Estimated by a model fitted to DFT

We ran ML-HSE06 on Ge on In's site next to P on O's site in bixbyite In2O3 (remark: shallow levels aren't counted) and found that its location of ε(+6/+4) above the valence band edge is 0.95 eV.
We ran ML-estimated HSE06 on interstitial Cl next to interstitial F in wurtzite GaN [P63mc] (remark: shallow levels aren't counted) and found that its E(+1/0) − E_VBM is 0.44 eV.
We ran ML-estimated HSE06 on As on Si's site next to N on Si's site in 4H-SiC (remark: shallow levels aren't counted) and found that its transition level for +1/0 relative to the VBM is 1.93 eV.
When a hydrogen interstitial beside lithium replacing an aluminum atom in α-Al2O3 is calculated with ML-estimated HSE06 (remark: shallow levels aren't counted), the -1/-3 charge-state transition energy above the VBM is 6.66 eV.
When Ta on Ga's site next to interstitial H in β-Ga2O3 [C2/m] is calculated with ML-HSE06 (remark: shallow levels aren't counted), the position of the +2/+1 level above the VBM is 3.34 eV.
When O at a N site paired with Sn in place of one B atom in bulk hexagonal BN is calculated with ML-predicted HSE06 (remark: shallow levels aren't counted), the +2/+1 level, VBM-referenced is 1.32 eV.
We ran estimated HSE06 on Te at a site normally held by Si and a single Cr interstitial on neighbouring sites in diamond cubic Si [Fd-3m] (remark: shallow levels aren't counted) and found that its energy of the +2/+1 transition above the valence band top is 0.47 eV.
We ran estimated HSE06 on a complex of a Mn_Al substitution and tellurium replacing a nitrogen atom in wurtzite AlN (remark: shallow levels aren't counted) and found that its transition level above valence band (0/-1) is 5.23 eV.
When a nearest-neighbor pair of interstitial Na and Cd in place of one Hf atom in polar orthorhombic HfO2 is calculated with estimated HSE06 (remark: shallow levels aren't counted), the 0/-1 level relative to the VBM is 0.92 eV.
When a nearest-neighbor pair of the oxygen vacancy and sodium replacing a zirconium atom in Hf0.5Zr0.5O2 in hafnia's polar orthorhombic form, with Hf and Zr in alternate (001) planes is calculated with ML-predicted HSE06 (remark: shallow levels aren't counted), the -2/-3 level, VBM-referenced is 4.91 eV.
We ran ML-estimated HSE06 on the nearest-neighbour configuration of Na occupying one B site and substitutional S on the As site in c-BAs (remark: shallow levels aren't counted) and found that its ε(0/-1) referenced to the valence band edge is 0.63 eV.
When Lu occupying one Si site immediately neighbouring a single Ga atom replacing Si in alpha-quartz SiO2 [P3221] is calculated with surrogate HSE06 (remark: shallow levels aren't counted), the thermodynamic charge transition level (+1/0) from the valence band is 0.76 eV.